Ca$_{2}$Ta$_{2}$O$_{7}$(110)/ThO$_{2}$(110) heterojunction by ML-r2SCAN+rVV10 with HSE06 band edges -> E$_{v}$(Ca$_{2}$Ta$_{2}$O$_{7}$) - E$_{v}$(ThO$_{2}$) 1.0 eV
a-FeP (atomic ratio Fe:P = 90:10) by ML-r²SCAN (remark: a learned potential made the glass; the modulus is about 15% above a fully relaxed glass's) -> Young's modulus E 145 GPa
junction between Pb$_{0.5}$Sr$_{0.5}$TiO$_{3}$ and LaScO$_{3}$, (001) orientation, at the in-plane lattice constant of NaNbO$_{3}$ by an ML model of a dielectric-dependent hybrid + SOC (remark: this method failed a lab check) -> E$_{v}$(Sr$_{0.5}$Pb$_{0.5}$TiO$_{3}$) - E$_{v}$(LaScO$_{3}$) 1.0 eV
La0.5Y0.5Al0.25Sc0.75O3/SrZr0.5Hf0.5O3 on SrSnO3(001) by an ML model of a dielectric-dependent hybrid + SOC (remark: this method failed a lab check) -> E$_{v}$(La$_{0.5}$Y$_{0.5}$Al$_{0.25}$Sc$_{0.75}$O$_{3}$) - E$_{v}$(SrZr$_{0.5}$Hf$_{0.5}$O$_{3}$) 0.6 eV
SrBiCl$_{4}$ (space group P2/m) by ML-r²SCAN -> electronic part of the relative permittivity at the r²SCAN level 3.5
SiS (space group P-6m2), (11-20) surface by ML-r²SCAN -> workfunction 4.9 eV
(11-24) Au$_{6}$AlSi surface (space group P-6m2) by ML-r²SCAN -> surface energy σ 0.7 J/m2
BaIn$_{2}$Ti$_{6}$ (space group Immm) by ML-r²SCAN -> ω$_{p}$ 1.6 eV